Estimates, from a fitted model

# ML-estimated highest phonon frequency [cm⁻¹]; ML-estimated atomic volume [Å^3]; ML-estimated room-temperature thermal conductivity [W/(m K)]; ML-estimated enthalpy of formation [eV/atom]
Cr2O4Pb = 665, 12.29, 3.38, -2.00
AgSb2Zr6 = 235, 22.0, 10.5, -0.61
CsIrF4 = 549, 17.00, 1.49, -2.12
Br0.96Cl0.04Li = 186, 20.9, 1.43, -1.83
AlSb2 = 279, 26.9, 6.9, -0.16
Bi2Mg2Sr = 223, 31.6, 3.82, -0.68
BeAl1.9917Cr0.0067Fe0.0004Mn0.0012O4 = 901, 8.15, 28.3, -3.42
CsSi3 (I4/mcm) = 550, 29.5, 2.19, -0.09